AgBiSe2 (R-3m), Mg on Ag's site by ML-r2SCAN with HSE06 band edges (remark: further charges may be stable) => (+/0) CTL above the VBM 0.70 eV